Neural-network predictions for possibly hypothetical materials:

crystal & symmetry & theory & remark & result \\
\hline
amorphous Al54La46 oxynitride with 40% N & - & ML-r²SCAN with HSE06's shift & a learned potential made the glass; this method failed a lab check & estimated optical band gap E$_{g}$ from the Tauc plot 3.62 eV \\
amorphous Fe$_{61}$W$_{39}$ & - & ML-DFT-r2SCAN & a learned potential made the glass; the modulus is about 15% above a fully relaxed glass's & Young modulus 179 GPa \\
MgCd$_{2}$ZnSe$_{4}$(110) surface & I$\bar{4}$, tetragonal & ML-r²SCAN+rVV10 & - & E$_{surf}$ 0.57 J/m² \\
Ag$_{3}$Al$_{4}$ & C2/m, monoclinic & ML-DFT-r2SCAN & without LO-TO splitting & highest optical phonon frequency at Γ 329 cm^-1 \\